# Surrogate-model predictions for known or invented materials

- glassy Nb0.56Ge0.35Ti0.09O2.28: ML-r2SCAN with HSE06's shift (remark: a learned potential made the glass; this method failed a lab check) estimated Tauc optical gap 4.4 eV